Calculated results with some random noise added

Compound & System & Theory & Remark & Result \\
\hline
monoclinic ZrO2 & Cl_O-Sr_Zr complex & approximate HSE06 & - & energy of the +4/+3 transition below the conduction band bottom 4.79 eV \\
beta-Ga2O3 & Sn on Ga's site next to a vacancy of O & approximate HSE06 & at or just beyond a band edge in HSE06 & depth of the +1/-1 level below the CBM -0.51 eV \\
monoclinic HfO2 & substitutional aluminum on the hafnium sublattice next to a tantalum atom occupying a hafnium site & approximate HSE06 & the host may rearrange around Al_Hf–Ta_Hf(+2) & energy of the +2/+1 transition below the conduction band bottom 5.38 eV \\
θ-Al2O3 & V_Al defect as a nearest neighbour of substitutional Mg on the Al site & approximate HSE06 & Mg_Al–v_Al(+2) can rearrange into a lower defect; the host may rearrange around Mg_Al–v_Al(+2); the host may rearrange around Mg_Al–v_Al(+1); Mg_Al–v_Al can rearrange into a lower defect & transition level below conduction band (+2/+1) 6.13 eV \\